Estimated by a model fitted to DFT

{"formula": "bixbyite In2O3", "case": "complex of Be on the In site and Ta substituting for In", "xc": "ML-estimated HSE06", "remark": "shallow levels aren't counted", "E(+2/+1) − E_VBM [eV]": 0.5}
{"formula": "SiC", "case": "interstitial Ca [+2], 3C", "xc": "estimated HSE06", "long-range migration barrier [eV]": 2.07}